These calculated values have been blurred a little, so none is exact.

Method: approximate DFT (r2SCAN); property: segregation energy (from the interior of In0.5Ga0.5P); structure: Te substituting for As or P at the In0.5Ga0.5P/GaAs(001) interface (1.56 x 10^14 cm^-2); value: 0.07 eV.
In approximate r²SCAN with HSE06 band edges, the hole barrier associated with the TiS–α-Ga2O3 (0001) interface (remark: this method failed its lab check) is 4.2 eV.
The approximate r²SCAN+rVV10 data give the work of separation for CoAl(110) on TaB(111) (CrB structure) as about 3.9 J/m².
Approximate DFT (r2SCAN) lowest energy found relative to the nearest pair (charge 0, 3.61 Å apart) for a phosphorus atom occupying a silicon lattice site paired with a boron atom occupying a carbon lattice site (PSi–BC) in beta-silicon carbide: about 0.9 eV.
For a system consisting of the Sb dopant occupying Si site 3 in plane 1 of an amorphous Ti0.50Si0.50 contact to Si (4 Ti and 2 Si nearest neighbors, sample 7), the approximate r²SCAN (VASP, unrelaxed, k points: 4, spin orbit: False) shift of the electron barrier is about -0.1 eV.
We report the approximate PBE0 binding energy (positive if they attract) (Al_Si(-1) + N_O(0) → Al_Si–N_O(-1)) for Al on Si's site next to N on O's site in ZrSiO4 (I41/amd) as about -0.33 eV.
The approximate r²SCAN+rVV10 with HSE06 band edges result for the valence offset (film less substrate) of P42/nmc ZrO2(001) on P3121 Te(10-10) is -3.91 eV.
Method: approximate r²SCAN with hybrid band edges; property: hole barrier; structure: a Si channel with an amorphous Ga0.7Zr0.3O1.65 dielectric (remark: a learned potential made the glass; this method failed its lab check); value: 4.3 eV.
This section concerns an yttrium atom occupying a zirconium lattice site paired with a scandium atom occupying a hafnium lattice site (YZr–ScHf) in HZO (Pc, atomically ordered alloy), whose binding energy (positive if they attract) (Sc_Hf(0) + Y_Zr(0) → Sc_Hf–Y_Zr(0)) in approximate PBE0 is about 0.7 eV.
[approximate hybrid DFT (HSE06)] The conduction band offset (In0.5Al0.5As less In0.5Ga0.5As) for the interface between In0.5Al0.5As and the In0.5Ga0.5As(001) substrate is 0.66 eV.
In the case of monolayer MoTeSe stacked on monolayer Mo0.25W0.75Se2, the electron barrier from the lower sheet into the upper from approximate r²SCAN+rVV10 with HSE06 band edges is -0.5 eV.
Density functional theory with approximate DFT (r2SCAN) puts the metastable transition level above valence band (+1/0) for Al on Hf's site next to N on O's site in monoclinic HfO2 (P21/c) at about 1.7 eV.
The predicted energy relative to the main interface site (in place of Si, in the second atomic layer of Si0.5Ge0.5) for B in place of Ge or Si at the interface of Si0.5Ge0.5 on Si(110) (1.19×10¹⁴ per cm²) (remark: the alloy is an ordered stand-in), using approximate hybrid DFT (HSE06), is about 0.05 eV.
Approximate HSE06 + SOC predicts the electron barrier from the first layer into the second for Al0.5625Ga0.4375Sb/InP0.6875Sb0.3125 on GaSb(110) to be about -1.1 eV.
The predicted electron barrier for the ScGa2–GaAs (001) interface (remark: this method failed its lab check), using approximate r²SCAN with HSE06 band edges, is 0.07 eV.
Method: approximate hybrid DFT (HSE06); property: metastable transition level below conduction band (+4/+3); structure: a nitrogen atom occupying an oxygen lattice site paired with a fluorine atom occupying an oxygen lattice site (NO–FO) in monoclinic hafnium oxide; value: about 4.85 eV.
The approximate r²SCAN+rVV10 with HSE06 band edges prediction for the hole barrier from the lower sheet into the upper of monolayer GaSe stacked on monolayer WTeS (remark: this method failed a lab check: barrier for holes) is 0.33 eV.
